Surrogate-model predictions

## cubic Sc2O3 [Ia-3], complex of substitutional arsenic on the scandium sublattice and tantalum at a scandium site
ML-predicted HSE06 results
binding energy (positive if they attract) (As_Sc(-2) + Ta_Sc(-1) → As_Sc–Ta_Sc(-3)): 1.08 eV

## SiC [F-43m], Ti on interstitial sites with charge 0, 3C
surrogate r2SCAN results
hopping barrier for long-range diffusion: 2.18 eV